{"formula": "ZnSr2SiS5", "sg": "P21", "case": "single Zn ↔ Sr site swap, charge: 0", "xc": "ML-r2SCAN", "formation energy of a close antisite pair [eV]": 2.20}
{"formula": "ScAl3C3", "sg": "P63/mmc", "case": "Al and Sc on each other's sites, charge: 0", "xc": "ML-r2SCAN", "formation energy of a close antisite pair [eV]": 2.91}
{"formula": "CeN", "sg": "P63mc", "case": "single N ↔ Ce site swap, charge: 0", "xc": "ML-r2SCAN", "formation energy of a close antisite pair [eV]": 9.34}
{"formula": "Tl4TiSnO6", "sg": "P21/m", "case": "Ti and Tl on each other's sites, charge: 0", "xc": "ML-r2SCAN+U", "formation energy of a close antisite pair [eV]": 2.74}
{"formula": "Ca13Ba2", "sg": "P-1", "case": "single Ba ↔ Ca site swap, charge: 0", "xc": "ML-r2SCAN", "formation energy of a close antisite pair [eV]": -0.14}
{"formula": "Zn4Ir", "sg": "C2/c", "case": "single Zn ↔ Ir site swap, charge: 0", "xc": "ML-r2SCAN", "formation energy of a close antisite pair [eV]": 1.08}
{"formula": "TiRh4Ir", "sg": "Cmmm", "case": "Rh and Ir on each other's sites, charge: 0", "xc": "ML-r2SCAN", "formation energy of a close antisite pair [eV]": -0.10}
{"formula": "Th7CeO16", "sg": "P1", "case": "single Ce ↔ Th site swap, charge: 0", "xc": "ML-r2SCAN", "formation energy of a close antisite pair [eV]": -0.26}
{"formula": "GeSe2", "sg": "I212121", "case": "single Ge ↔ Se site swap, charge: 0", "xc": "ML-r2SCAN", "formation energy of a close antisite pair [eV]": 2.87}
{"formula": "Al2Cr3C", "sg": "P4132", "case": "single Al ↔ Cr site swap, charge: 0", "xc": "ML-r2SCAN", "formation energy of a close antisite pair [eV]": 1.08}
{"formula": "Cu2HgAuSe4", "sg": "I-42m", "case": "Cu and Hg on each other's sites, charge: 0", "xc": "ML-r2SCAN", "formation energy of a close antisite pair [eV]": 0.07}
{"formula": "USrNa2F8", "sg": "I-4m2", "case": "single Sr ↔ Na site swap, charge: 0", "xc": "ML-r2SCAN+U", "formation energy of a close antisite pair [eV]": -0.02}
{"formula": "Al2Sr4N", "sg": "I41/amd", "case": "single Al ↔ Sr site swap, charge: 0", "xc": "ML-r2SCAN", "formation energy of a close antisite pair [eV]": 2.64}
{"formula": "La3B3Ir9PdAu6", "sg": "P21/m", "case": "Ir and B on each other's sites, charge: 0", "xc": "ML-r2SCAN", "formation energy of a close antisite pair [eV]": 1.68}
{"formula": "Sr4Ra3O7", "sg": "Immm", "case": "single Ra ↔ Sr site swap, charge: 0", "xc": "ML-r2SCAN", "formation energy of a close antisite pair [eV]": -0.15}
{"formula": "Ti3Ru2Ba8", "sg": "C2/m", "case": "single Ti ↔ Ru site swap, charge: 0", "xc": "ML-r2SCAN", "formation energy of a close antisite pair [eV]": 0.91}